Estimates for ideal, clean interfaces

| crystal | theory | remark | work of separation (WoS) [J/m2] |
|---|---|---|---|
| LaZn5(10-10) on a TiC(100) substrate | surrogate r2SCAN+rVV10 | - | 2.27 |
| MgPd(111) on a PtGe(001) substrate | surrogate r2SCAN+rVV10 | - | 2.6 |
| Nb3B2(100) on a Mo5Si3(101) substrate | surrogate r2SCAN+rVV10 | - | 4.74 |
| GdAlO3(001) on a LaCrO3(001) substrate | surrogate r2SCAN+rVV10 | - | 3.45 |
| Ta5N6(10-10) on a ZrSi2(021) substrate | surrogate r2SCAN+rVV10 | - | 2.92 |
| YH2(111) on a GaGeTe(0001) substrate | surrogate r2SCAN+rVV10 | this method failed a lab check: work of separation | 0.45 |
| Pt2Si(112) on a SnO2(110) substrate | surrogate r2SCAN+rVV10 | this method failed a lab check: work of separation | 1.54 |
| P43212 ZnP2(001) on Fm-3m KH(100) | surrogate r2SCAN+rVV10 | - | 0.59 |